ML-r2SCAN gives the (113) surface of Cu4ZnMn in P4/nmm an E_ads of CH3 (r2SCAN) of 0.65 eV.
an ML model of the study of adsorption in HSE06+D4 (starting from r²SCAN's structures) gives the orthorhombic Y4Fe3Si6(011) surface in Cmcm an adsorption energy of oxygen from HSE06 with the D4 dispersion correction of -2.15 eV.
ML-r2SCAN gives the orthorhombic ZrRuAs(110) surface in Ima2 a DFT-r2SCAN adsorption energy of atomic hydrogen of -1.00 eV.
an ML model of the study of adsorption in HSE06 (starting from r²SCAN's structures) gives the (010) surface of LaAu3 in Pmmn an E_ads(N) from HSE06 of 1.19 eV.
an ML model of the study of adsorption in HSE06+D4 (starting from r²SCAN+rVV10's structures) predicts that the (101) surface of NbMnFe in Imma has an adsorption energy of sulfur from HSE06 with the D4 dispersion correction of -3.36 eV.
ML-RPBE predicts that the tetragonal Zr2Pd9Au(112) surface in P4/mmm has a N adsorption energy (RPBE) of 0.37 eV.
ML-RPBE predicts that the tetragonal TiGa6Mg(001) surface in P4/mmm has a H adsorption energy (RPBE) of 0.21 eV.
ML-r2SCAN predicts that the tetragonal Zn5Ga3(001) surface in I4/mcm has an E_ads of H2O (r2SCAN) of -0.31 eV.